Calculated results with some random noise added

At the approximate HSE06 level, the first-neighbour pair formed by Mg substituting for Si and Cu at an interstitial site in α-quartz SiO2 (remark: Mg_Si–Cu_i can rearrange into a lower defect) shows a pair binding energy at total charge -1 of 3.01 eV.

According to approximate HSE06, P on C's site next to interstitial N in 4H-SiC (remark: N_i can rearrange into a lower defect) has a pair binding energy (P_C(+1) + N_i(+1) → P_C–N_i(+2)) of -0.76 eV.

At the approximate HSE06 level, the nearest-neighbour pair of Ga on the As sublattice and Sn on the Ga sublattice in zinc-blende GaAs (remark: Ga_As–Sn_Ga(+1) can rearrange into a lower defect) shows a defect-pair binding energy for Ga_As(0) + Sn_Ga(+1) → Ga_As–Sn_Ga(+1) of 0.38 eV.

At the approximate HSE06 level, the Ti-on-Ga substitution immediately neighbouring substitutional S on the O site in β-Ga2O3 (space group C2/m) shows a binding energy (positive if they attract) (S_O(+2) + Ti_Ga(+1) → S_O–Ti_Ga(+3)) of -0.87 eV.

According to approximate HSE06, the 1NN complex of substitutional Sn on the In site with N occupying one O site in bixbyite In2O3 (space group Ia-3) has a binding energy (positive if they attract) (between neutral defects) of 1.85 eV.

At the approximate HSE06 level, Al substituting for Si and the Si vacancy on neighbouring sites in silicon shows a E_B (neutral) of 1.33 eV.

At the approximate HSE06 level, Li occupying one Al site paired with Sc substituting for Al at nearest-neighbour distance in wurtzite AlN shows a binding energy of the +1 complex of 0.06 eV.

At the approximate HSE06 level, the O vacancy beside Sr in place of one Hf atom in monoclinic HfO2 (space group P21/c) (remark: the host may rearrange around Sr_Hf(0)) shows a charge-neutral pair binding energy of 7.03 eV.